Estimates for ideal, clean interfaces

Crystal  Method  Remark  Work of separation per unit area [J/m2]
ZrC(100) on top of Ba2SnO4(001)  ML-estimated r2SCAN+rVV10  this method failed a lab check: work of separation  0.64
V(110) on top of Tl(0001)  ML-estimated r2SCAN+rVV10  -  2.14
I4/mmm ZrH2(101) on Fm-3m VH2(111)  ML-estimated r2SCAN+rVV10  -  2.17
Pm-3m HfRu(110) on P42/mmc PtS(101)  ML-estimated r2SCAN+rVV10  this method failed a lab check: work of separation  3.13
ScAl3(110) on top of c-BN(110)  ML-estimated r2SCAN+rVV10  this method failed a lab check: work of separation  1.42
CaAg(010) on top of CsPbF3(100)  ML-estimated r2SCAN+rVV10  this method failed a lab check: work of separation  1.27
RuAl(110) on top of Ti2AlN(0001)  ML-estimated r2SCAN+rVV10  -  5.28
TiRu(110) on top of PtS2(0001)  ML-estimated r2SCAN+rVV10  this method failed a lab check: work of separation  2.54
F-43m TiPtSn(100) on P4/nmm TmOI(001)  ML-estimated r2SCAN+rVV10  -  0.54
P-3m1 Ni2In3(0001) on Fm-3m TaC(100)  ML-estimated r2SCAN+rVV10  -  1.35
tetragonal MoO2(100) on top of TiSi(210)  ML-estimated r2SCAN+rVV10  -  1.9
TiSi2(001) (Fddd) on top of Co2B(211)  ML-estimated r2SCAN+rVV10  -  4.09
hexagonal Co(10-10) on top of Pt3Si(110)  ML-estimated r2SCAN+rVV10  -  3.89
Nb3Pt(110) on top of Mg(10-10)  ML-estimated r2SCAN+rVV10  -  3.07
Fd-3m ZrW2(110) on P4/mmm TiAl(110)  ML-estimated r2SCAN+rVV10  -  4.03
F-43m SiGe(110) on Pnma Sr2Sn(100)  ML-estimated r2SCAN+rVV10  -  1.53
Ti3InN(100) on top of Li3Sb(100)  ML-estimated r2SCAN+rVV10  this method failed a lab check: work of separation  1.54
P6/mmm MgB2(10-11) on I4/mmm ZrAl3(101)  ML-estimated r2SCAN+rVV10  -  2.59
P63/mmc Cr2AlC(0001) on P41212 SiO2(101)  ML-estimated r2SCAN+rVV10  this method failed a lab check: work of separation  2.77
LaPb3(100) on top of tetragonal HfO2(100)  ML-estimated r2SCAN+rVV10  this method failed a lab check: work of separation  1.19
MoN(10-10) on top of Ti3AlC(100)  ML-estimated r2SCAN+rVV10  -  4.42
NbIr3(110) on top of ZnGeAs2(110)  ML-estimated r2SCAN+rVV10  this method failed a lab check: work of separation  3.61
HfN(100) on top of Co2Al9(001)  ML-estimated r2SCAN+rVV10  -  2.68
PbZrO3(001) on top of SrSnO3(010)  ML-estimated r2SCAN+rVV10  -  2.72
CoPt(101) on top of RbSmS2(0001)  ML-estimated r2SCAN+rVV10  this method failed a lab check: work of separation  0.41
Pm-3m TmTl(100) on Pm-3n V3Si(100)  ML-estimated r2SCAN+rVV10  -  3.07
monoclinic Ga2O3(100) on top of orthorhombic SrZrO3(010)  ML-estimated r2SCAN+rVV10  -  1.83
Pm-3n Nb3Ge(100) on P4/nmm BaHI(001)  ML-estimated r2SCAN+rVV10  this method failed a lab check: work of separation  0.58
Fm-3m NbN(100) on P21/c LaTaO4(001)  ML-estimated r2SCAN+rVV10  this method failed a lab check: work of separation  1.11
Pd3B(001) on top of tetragonal YSi2(001)  ML-estimated r2SCAN+rVV10  -  3.2
Be(0001) on top of cubic CdSe(111)A  ML-estimated r2SCAN+rVV10  this method failed a lab check: work of separation  0.78
Pm-3m ScRh3(111) on R-3 MgPSe3(0001)  ML-estimated r2SCAN+rVV10  this method failed a lab check: work of separation  1.76